compound & symmetry & system & functional & remark & (+/0) charge transition level above the VBM [eV] \\
\hline
Gd2Si2O7 & C2/c & Ti on Gd's site & ML-HSE06 hybrid DFT & further charges may be stable & 3.19 \\
RbSnBi & C222$_1$ & rubidium self-interstitial & ML-DD-RSH-CAM & further charges may be stable & 1.06 \\